At the ML-r2SCAN+rVV10 level, K2La10Tl3Cl35 (potassium lanthanum thallium chloride) (I4cm, No. 108) shows an effective mass of holes of 5.3 m₀.